Machine-learning estimates, not calculations

{"compound": "Ta2Ni (211) grown on Sn (101)", "method": "ML-estimated r²SCAN+rVV10", "W_sep [J/m^2]": 3.23}
{"compound": "TbZn (111) grown on LiOH (001)", "method": "ML-estimated r²SCAN+rVV10", "remark": "this method failed a lab check: work of separation", "W_sep [J/m^2]": 0.97}